Q: What does ML-r2SCAN give for Gd4Zr3O12 (space group P1)?
A: The effective mass of a hole (m*_h) is 9.6 m0.

Q: What does ML-r2SCAN give for HfSnO4 (space group F-43m)?
A: The effective mass of a hole (m*_h) is 3.20 m0.

Q: What does ML-r2SCAN+rVV10 give for Sr2MgO2Br2 (space group I4/mmm)?
A: The effective mass of a hole (m*_h) is 1.35 m0.

Q: What does ML-r2SCAN give for Ba2ScGaO5 (space group I213)?
A: The effective mass of a hole (m*_h) is 3.09 m0.

Task: estimate the ML-r2SCAN result for La2O3 (space group Cmc21).
Answer: effective mass of a hole (m*_h) 3.5 m0

Task: estimate the ML-r2SCAN+rVV10 result for Na2Re3S6 (space group C2/c).
Answer: effective mass of a hole (m*_h) 1.50 m0

Q: What does ML-r2SCAN give for Sr2La4V6O27 (space group C2/c)?
A: The effective mass of a hole (m*_h) is 12.8 m0.

Task: estimate the ML-r2SCAN+rVV10 result for SrHfSnS5 (space group Cmc21).
Answer: effective mass of a hole (m*_h) 1.11 m0